Estimated by a model fitted to DFT

film of XeF4(10-2) on monoclinic Ga2O3(100) by ML-estimated r2SCAN+rVV10 => ideal work of separation (W_sep) 0.23 J/m2
Fm-3m TiC(100) on P63/mmc Mo2GaC(0001) by ML-estimated r2SCAN+rVV10 => ideal work of separation (W_sep) 4.42 J/m2
CeO2(111) covered by Tl(0001) by ML-estimated r2SCAN+rVV10 (remark: this method failed a lab check: a work of adhesion's change between two substrates) => separation work 0.7 J/m2
film of VTc(110) on YPd3(110) by ML-estimated r2SCAN+rVV10 => ideal work of separation (W_sep) 4.37 J/m2
film of Pd3B(010) on SrCaGe(001) by ML-estimated r2SCAN+rVV10 (remark: this method failed a lab check: work of separation) => ideal work of separation (W_sep) 2.19 J/m2
film of PtTe(0001) on SrGeTeO6(11-20) by ML-estimated r2SCAN+rVV10 (remark: this method failed a lab check: work of separation) => ideal work of separation (W_sep) 0.7 J/m2
film of CrB4(100) on CdSiAs2(101) by ML-estimated r2SCAN+rVV10 (remark: this method failed a lab check: work of separation) => ideal work of separation (W_sep) 2.41 J/m2
Imm2 Cu2SnTe3(010) on I4/mmm Ba2PbO4(112) by ML-estimated r2SCAN+rVV10 (remark: this method failed a lab check: work of separation) => ideal work of separation (W_sep) 0.72 J/m2
Im-3m Nb(110) on Fd-3m ZrW2(110) by ML-estimated r2SCAN+rVV10 => ideal work of separation (W_sep) 4.58 J/m2
film of ScB2(11-20) on Nb5N6(0001) by ML-estimated r2SCAN+rVV10 => ideal work of separation (W_sep) 2.52 J/m2
P63/mmc V2GaC(0001) on Pm-3m YPt3(111) by ML-estimated r2SCAN+rVV10 => ideal work of separation (W_sep) 5.07 J/m2
Pnma MgB4(101) on F-43m BP(100) by ML-estimated r2SCAN+rVV10 => ideal work of separation (W_sep) 3.33 J/m2
NaTaO3(010) covered by Cd(0001) by ML-estimated r2SCAN+rVV10 (remark: this method failed a lab check: a work of adhesion's change between two substrates) => separation work 0.45 J/m2
Pnma NiGe(101) on Pm-3m MgPd(110) by ML-estimated r2SCAN+rVV10 => ideal work of separation (W_sep) 2.57 J/m2
film of NbC(100) on BaMg2As2(0001) by ML-estimated r2SCAN+rVV10 (remark: this method failed a lab check: work of separation) => ideal work of separation (W_sep) 0.92 J/m2
film of TbHg(100) on NbIr(100) by ML-estimated r2SCAN+rVV10 => ideal work of separation (W_sep) 3.77 J/m2